Machine-learning estimates for known or invented materials.

ML-r2SCAN+U run on NaLaTa2O7 (sodium lanthanum tantalum oxide) (space group P2_1/m) finished: ΔEf = -3.3 eV atom⁻¹
ML-r2SCAN with HSE06's shift run on amorphous Si72B11Sr10Ti7 oxide (remark: a learned potential made the glass; this method failed a lab check) finished: predicted optical band gap (Tauc) = 4.9 eV